Estimated by a model fitted to DFT

formula; symmetry; case; functional; remark; result
zincite (ZnO); -; C on O's site next to Na on Zn's site; ML-HSE06; shallow levels aren't counted; thermodynamic charge transition level (+3/+1) from the valence band 1.02 eV
rutile GeO2; -; N on O's site next to interstitial Ni; ML-predicted HSE06; shallow levels aren't counted; transition level above valence band (+1/0) 2.47 eV
zircon, ZrSiO4; -; 1NN complex of one Se atom in place of a host O atom with Si substituting for Zr; ML-HSE06; shallow levels aren't counted; energy of the +2/0 transition above the valence band top 1.61 eV
crystalline InGaZnO4, with Ga and Zn ordered in rows; -; interstitial F next to interstitial Mn; ML-HSE06; shallow levels aren't counted; E(+1/0) − E_VBM 2.56 eV
monoclinic HfO2; -; substitutional W on the Hf site next to substitutional I on the O site; ML-estimated HSE06; shallow levels aren't counted; position of the -2/-3 level above the VBM 5.53 eV
2H-AlN; -; complex formed by vanadium at an interstitial site and a carbon atom occupying a nitrogen lattice site; ML-DFT-HSE06; shallow levels aren't counted; (0/-) thermodynamic transition level above the valence band edge 5.12 eV
β-Si3N4; -; Fe_i-H_i pair; ML-predicted HSE06; shallow levels aren't counted; +2/+1 ionization level above the VBM 1.79 eV
germanium; -; single Si atom replacing Ge next to an extra Be atom between lattice sites; estimated HSE06; shallow levels aren't counted; ε(+2/0) referenced to the valence band edge 0.24 eV
4H-SiC; -; Bi_C-K_C pair; ML-estimated HSE06; shallow levels aren't counted; thermodynamic +2/+1 level above the valence band 1.05 eV
cubic diamond (C); -; complex formed by substitutional N and an interstitial vanadium atom; estimated hybrid DFT (HSE06); shallow levels aren't counted; trap level Et − Ev (+/2+) 0.98 eV
β-Ga2O3; -; N_O substitution next to Sn on the Ga site; surrogate HSE06; shallow levels aren't counted; +5/+2 charge-state transition energy above the VBM 0.55 eV
zinc-blende GaAs; -; V_As vacancy next to interstitial F; ML-HSE06; shallow levels aren't counted; thermodynamic charge transition level (+2/0) from the valence band 0.27 eV
diamond cubic elemental silicon; Fd3̄m; substitutional Te dopant adjacent to the vanadium interstitial; ML-predicted HSE; shallow levels aren't counted; transition level above valence band (+2/+1) 0.3 eV
θ-Al2O3; C2/m; nearest-neighbour pair of P on the O sublattice and interstitial H; ML-predicted HSE06; shallow levels aren't counted; transition level for +4/+2 relative to the VBM 0.82 eV
bulk 2H-WS2; -; N substituting for S paired with a Mn_i interstitial; ML-HSE06; shallow levels aren't counted; transition level above valence band (+1/0) 1.22 eV
wurtzite BeO; -; first-neighbour pair formed by one Ta atom in place of a host Be atom and an extra Fe atom between lattice sites; ML-predicted HSE06; shallow levels aren't counted; ε(-2/-3) above the valence band maximum 8.92 eV
m-ZrO2; -; Na_Zr-Sc_Zr pair; ML-predicted HSE06; shallow levels aren't counted; transition level above valence band (-2/-4) 1.97 eV
zinc-blende ZnS; -; nearest-neighbour pair of Ti occupying one Zn site and F substituting for S; ML-estimated HSE06; shallow levels aren't counted; transition level above valence band (+3/+2) 0.76 eV
wurtzite GaN; -; H_i interstitial next to a manganese interstitial; surrogate HSE06; shallow levels aren't counted; E(+1/0) − E_VBM 2.71 eV
bixbyite Sc2O3; -; C interstitial beside a N atom occupying an O site; estimated HSE06; shallow levels aren't counted; +5/+3 ionization level above the VBM 0.37 eV
Hf0.5Zr0.5O2 in hafnia's polar orthorhombic form, with Hf and Zr in alternate (001) planes; -; complex of a Sc atom occupying a Hf site and a Ti atom occupying a Zr site; surrogate HSE06; shallow levels aren't counted; location of ε(+1/0) above the valence band edge 0.62 eV
zircon-type HfSiO4; -; Ge_Hf-P_Si pair; surrogate HSE06; shallow levels aren't counted; -1/-3 charge-state transition energy above the VBM 6.1 eV
α-quartz SiO2; -; 1NN complex of Zn on the Si sublattice with C occupying one Si site; estimated HSE06; shallow levels aren't counted; -1/-2 charge-state transition energy above the VBM 3.2 eV
CuAu-I ordered InGaAs2; -; Ga substituting for In in the first coordination shell of Ta at a site normally held by Ga, an ordered alloy; surrogate HSE06; shallow levels aren't counted; (+1/0) level measured from the valence band maximum 0.59 eV